Estimated by a model fitted to DFT

Q: What does ML-estimated HSE06 give for a substitutional Na impurity at the Ga site next to a substitutional Nb impurity at the Ga site in gallium(III) arsenide (GaAs) (remark: shallow levels aren't counted)?
A: The (0/−1) acceptor level above the valence band is 0.94 eV.

Q: What does ML-estimated HSE06 give for a substitutional Ti impurity at the Si site next to interstitial Cu in 4H-carborundum (remark: shallow levels aren't counted)?
A: The (+1/0) donor level above the valence band is 2.4 eV.

Task: estimate the estimated HSE06 result for the Ga self-interstitial next to the Ga self-interstitial in β-gallia (C2/m) (remark: shallow levels aren't counted).
Answer: (+4/+2) transition level above the valence band 3.08 eV

Q: What does estimated HSE06 give for a substitutional La impurity at the Hf site next to interstitial N in m-hafnium dioxide (remark: shallow levels aren't counted)?
A: The (0/−1) acceptor level above the valence band is 2.84 eV.